These calculated values have been blurred a little, so none is exact

A complex of tin replacing a hafnium atom and tin substituting for hafnium in monoclinic HfO2 was studied in approximate HSE06, where its binding energy at E_F = the host's own trapped hole's level equals -0.29 eV.